Estimated by a model fitted to DFT

ML-r2SCAN+rVV10 gives AgMg(110)/Pb-terminated PbTiO3(100) (remark: this method failed a lab check: a work of adhesion's change between two substrates) a work of separation of 0.88 J/m².